Estimated by a model fitted to DFT

Crystal	Space group	System	Theory	Remark	Result
α-quartz silicon dioxide	#154	Sn_Si-Cd_Si pair	ML-predicted DFT-HSE06	-	Eb ((Cd_Si–Sn_Si) (q = +1) formed from Cd_Si (q = +1) + Sn_Si (q = 0), > 0 is attractive) 0.32 eV
monoclinic hafnia	#14	O_i-Co_i pair	ML-estimated DFT-HSE06	shallow levels aren't counted	trap level Et − Ev (+/2+) 1.71 eV